Estimates, from a fitted model

For the model, tin tetrachloride gets an ML-estimated melting point of 293 K.
Short answer: ML-estimated bandgap of NH4DyAsO4·H2O is 4.9 electron volts.
Inset: CeNiY4; ML-estimated electrical resistivity = 204 μΩ cm.
We study Ni4Sb7.37Sn4.63, whose ML-estimated Poisson's ratio is 0.28.
> what's the room-temperature ML-estimated lattice thermal conductivity of GaP0.5Sb0.5?
18.1 W/(m K)
TlNbO4's room-temperature ML-estimated refractive index is 2.10.
Q: What is the ML-estimated lattice component of the thermal conductivity of RuGe0.38Sb2Te0.62?
A: 0.98 W m⁻¹ K⁻¹.
Zr3P2O9; ML-estimated highest zone-centre phonon frequency; 1123 cm⁻¹
Typical ML-estimated energy gap of NaLi7SnPN5: 1.55 eV
A: SbSnTe2 has an ML-estimated minimum direct gap of 0.23 electron volts.
Cs2NaCeBr6 sample notes — ML-estimated formation energy should be -2.16 eV per atom.
For the model, Cs3AsS3 gets an ML-estimated highest phonon frequency of 387 cm⁻¹.
Meanwhile, the ML-estimated relative permittivity of Cs3Ge3N5 is 14.6.
ML-estimated band gap (CuTePbF): 1.27 eV
The ML-estimated energy gap of NaCd2P3O10, for what it's worth, is 4.91 electron volts.
props['KAs4F2.6H10.4']['ML-estimated refractive index'] = '2.0'